Calculated results with some random noise added

Formula & Symmetry & Case & Method & Result \\
\hline
Ge & - & bismuth–gallium defect pair (Bi$_{\mathrm{Ge}}$–Ga$_{\mathrm{Ge}}$) & approximate HSE & E$_b$ (isolated defects minus complex) for neutral pair from neutral constituents 1.29 eV \\
ZrSiO$_4$ & I4$_1$/amd & aluminum–vacancy defect pair (Al$_{\mathrm{Si}}$–Va$_{\mathrm{O}}$) & approximate HSE & E$_b$ (isolated defects minus complex) for (Al$_{\mathrm{Si}}$–Va$_{\mathrm{O}}$)$^{+}$ from Al$_{\mathrm{Si}}^{-}$ + Va$_{\mathrm{O}}^{2+}$ 0.69 eV \\